Machine-learning estimates for materials that may not exist (not calculations):

Formula & Symmetry & System & Functional & Remark & Result \\
\hline
As₃In₂Pt₇Y & Pm & - & ML-r²SCAN & - & localized surface plasmon resonance quality factor −ε1/ε2 at 633 nm 0.07 \\
CoNiB & Fmmm & - & ML-r²SCAN & - & A^U 0.254 \\
La4In12Ga2CuAs2Ir3 & P-1 & - & ML-r²SCAN & - & spin-orbit-corrected cohesive energy E_coh 3.77 eV per atom \\
HfZrPt4Au2 & P4/mmm & - & ML-r²SCAN & - & cohesive energy per atom 6.09 eV per atom \\
NASICON-type AgO₁₂P₃Sn₂ & - & - & ML-r²SCAN & - & mh (∥ ab) 7.1 m0 \\
Au₆CuNi₃Sc₆Zn₃ & P4₂mc & - & ML-r²SCAN & - & imaginary part of the interband dielectric function at 1.5 eV 18.2 \\
HoTe(100)/Si₃Ge(210) [diamond structure (310)] interface & - & - & ML-r2SCAN+rVV10 with HSE06 band edges & this method failed a lab check; 4f levels left out & Schottky barrier height for holes 0.29 eV \\
MgMn4Ga & F-43m & - & ML-r²SCAN & - & elastic modulus c11 112 GPa \\
RaYCuTe$_3$ & Cmcm, No. 63 & radium on the yttrium site & ML-HSE06 & further charges may be stable & trap depth Ec − Et (0/1-) 1.21 eV \\
CsGeORbS₂ & C2/m & - & ML-r2SCAN + SOC & - & Eg (r2SCAN+SOC) 3.42 eV \\
tin oxide (SnO) & I4/m & - & ML-r2SCAN+rVV10 shifted to the HSE06 gap & - & real part of the refractive index at 589 nm with the electric field perpendicular to c 2.81 \\
Hf₂O₁₂RbSb₃ & R3̄c & temperature: 300 K & ML-r2SCAN+U & - & 4ph percentage of the scattering rate of heat-carrying modes 20.1 \\
ytterbium manganese arsenide (YbMn₂As₂) & P3̄m1 & - & ML-r²SCAN & - & electronic density of states at the Fermi level N(EF) 0.185 per eV per atom \\
cesium cerium scandium sulfide (Cs₂Ce₂ScS₆) & C2/m & - & ML-r2SCAN+rVV10 & - & A^U 1.28 \\
CaIn₃P₂Sn₄ & P4̄m2 & - & ML-r²SCAN & - & bulk resistivity × electron mean free path 22.4 ×10⁻¹⁶ Ω m² \\
holmium yttrium oxide (Ho₁₁Y₅O₂₄) & C2 & - & ML-r2SCAN and HSE06 & - & largest energy harvesting figure of merit e31,f²/ε 0.00 GPa \\